Estimated by a model fitted to DFT

## Pnma NiGe(001) on P-4m2 Si3Ge(110) [diamond structure (100)]
ML-predicted r²SCAN+rVV10 results
remark: this method failed a lab check: work of separation
work of separation: 2.6 J/m²

## Fm-3m CoSi2(110) on Fm-3m Cu(111)
ML-predicted r²SCAN+rVV10 results
work of separation: 3.3 J/m²

## tetragonal AgTaF$_{6}$(001)/cubic CaO(100) stack
ML-predicted r²SCAN+rVV10 results
work of separation: 0.97 J/m²

## orthorhombic FeAl$_{3}$Si$_{2}$(001)/B1 HoS(100) stack
ML-predicted r²SCAN+rVV10 results
work of separation: 1.63 J/m²

## I4/mmm Bi2O2Se(101) on I41/amd BaCu2O2(112)
ML-predicted r²SCAN+rVV10 results
work of separation: 0.81 J/m²

## face-centered cubic Pt(100)/tetragonal AlGaAs$_{2}$(001) [zincblende (100)] stack
ML-predicted r²SCAN+rVV10 results
remark: this method failed a lab check: work of separation
work of separation: 2.64 J/m²

## cubic YPt$_{3}$(111)/fcc Cu(111) stack
ML-predicted r²SCAN+rVV10 results
work of separation: 3.24 J/m²

## tetragonal MoO$_{2}$(100)/columbite-type CaNb$_{2}$O$_{6}$(010) stack
ML-predicted r²SCAN+rVV10 results
remark: this method failed a lab check: work of separation
work of separation: 0.91 J/m²

## cubic YPt$_{3}$(111)/tetragonal VNi$_{3}$(112) stack
ML-predicted r²SCAN+rVV10 results
work of separation: 4.04 J/m²

## P4/mmm CuAu(101) on R-3m TlSbTe2(11-20)
ML-predicted r²SCAN+rVV10 results
remark: this method failed a lab check: work of separation
work of separation: 1.03 J/m²

## Fm-3m CaF2(110) on Cmcm InVO4(011)
ML-predicted r²SCAN+rVV10 results
work of separation: 0.54 J/m²

## orthorhombic CaAg(111)/hexagonal TaS$_{2}$(0001) stack
ML-predicted r²SCAN+rVV10 results
work of separation: 2.13 J/m²

## face-centered cubic Al(111)/Cu3Au-type VIr$_{3}$(111) stack
ML-predicted r²SCAN+rVV10 results
work of separation: 5 J/m²

## cubic TiN(100)/cubic BaMoO$_{3}$(111) stack
ML-predicted r²SCAN+rVV10 results
work of separation: 2.21 J/m²

## cubic TiC(100)/monoclinic MgWO$_{4}$(010) stack
ML-predicted r²SCAN+rVV10 results
remark: this method failed a lab check: work of separation
work of separation: 0.58 J/m²

## orthorhombic BaPd(010)/hexagonal Tb(10$\bar{1}$0) stack
ML-predicted r²SCAN+rVV10 results
work of separation: 1.19 J/m²